Approximate values: calculated results with some random noise added.

Estimated transition level above valence band (+1/-1) for N on O's site next to N on O's site in InGaZnO4 (P2/m, an ordered alloy) (approximate HSE06): about 2.3 eV.
For reference, the approximate r2SCAN+rVV10 with HSE06 band edges hole barrier for the hexagonal Zr(10-10)/cubic CsPbF3(100) interface (remark: this method failed a lab check: a barrier's change between two metals on one substrate) is 1.20 eV.
If approximate HSE06 is used for the N_Ge-H_i associate in Ge, the resulting binding energy (positive if they attract) (Fermi level at the valence band's top) is about 1.68 eV.
With the approximate r2SCAN functional, the solute-vacancy binding energy (positive if they attract) for V_Al-mediated Ag_Al diffusion in Al works out to about 0.0 eV.
Applied to the Al/In2AsP(110) interface (remark: this method failed a lab check: a barrier's change between two contacts on one III–V crystal; this method failed a lab check: a barrier's change between two nitrides or other such compounds on Si or Ge), approximate r2SCAN with HSE06 band edges gives the hole barrier as 0.71 eV.
For the work of separation of Fm-3m TiN(100) on F-43m AlP(110) (remark: this method failed a lab check: work of separation), approximate r2SCAN+rVV10 yields 0.5 J/m².
The approximate r2SCAN number for the segregation energy (from the interior of Ge) of substitutional Sn on Ge or Si sites at the Ge/Si0.25Ge0.75(001) interface (2D concentration of 1.59×10¹⁴ atoms per cm²) (remark: the alloy is an ordered stand-in) is -0.1 eV.
The approximate HSE06 prediction for the migration barrier (in all three dimensions) of oxygen hopping between interstitial positions in zinc-blende ZnS (q = 0) is 1.3 eV.
Estimated hole barrier from the lower sheet into the upper for monolayer GaS stacked on monolayer SnS (remark: this method failed a lab check: barrier for holes) (approximate r2SCAN+rVV10 with HSE06 band edges): 1.8 eV.
In approximate r2SCAN, the metastable transition level above valence band (-2/-3) associated with the Mg_Hf-H_i associate in polar orthorhombic HfO2 (Pca2_1) is about 2.28 eV.
Note that the approximate r2SCAN+rVV10 with HSE06 band edges electron barrier for ZnTiO3(10−14) with a Ni(111) overlayer is 1.79 eV.
At the approximate HSE06 level, the migration barrier (in all three dimensions) for S migration by the interstitial mechanism in C (Fd-3m, diamond-cubic, charge 0) is 3.7 eV.
We report the approximate r2SCAN transition level above valence band (+1/0) for the B_Si defect in tetragonal HfSiO4 (I4_1/amd) as about -0.2 eV.
For reference, the approximate PBE0 transition level above valence band (+4/+2) for the Cl_O-F_O associate in monoclinic ZrO2 (P2_1/c) is about 0.59 eV.
